Estimates, from a fitted model

Columns: ML-estimated characteristic Debye temperature [kelvin]; ML-estimated melting point [kelvin]; ML-estimated atomic volume [Å³ per atom]; ML-estimated highest zone-centre phonon frequency [cm-1]
ScSbRh is 281 1712 18.7 247
Li₃Mg₂O₆Sb (#12) is 639 1827 9.4 668
Ba₃Al₀.₉₈In₀.₀₂P₃ (#64) is 241 1554 30 388
YSbZn (#216) is 294 1672 24 198
Nb₅SiNi₂ is 390 2022 15.5 384
Mo2CoB2 is 698 2375 10.3 645
HfCoMg is 287 1303 17.6 306
SmSbSe₀.₀₃Te₀.₉₇ is 229 1753 28 172
Zr₂Cu₀.₀₆Fe₀.₉₄ is 260 1398 18.9 226
VPbS₂ is 204 1377 20 382
P4/mmm AlNiAu2 is 225 1228 14.5 248
TaMnPb is 219 1418 18.5 231
Nb₀.₈₅CoSb₀.₉S₀.₁ is 358 1621 17.3 323
Rb₂Hg₃Se₄ is 130 945 30 215
CeRuGe₃ is 277 1478 19.3 283
Br3NiTl is 136 814 27 226
Ta0.25Nb0.75 is 257 2704 18.1 210
Sr₂FeRuO₆ is 433 1850 12.2 737
ZnEr₂Se₄ is 223 1700 26 231
NGdCr is 391 2009 14.7 498
Ce₈Fe₁₈As₁₁ is 302 1516 16.4 285
Ga₀.₀₂Ge₀.₉₈S is 270 894 21 327
CeTaMoGa₂C is 316 1790 16.6 578
Sc₀.₈Al₁.₂W₃O₁₂ (#60) is 362 1526 15.8 1074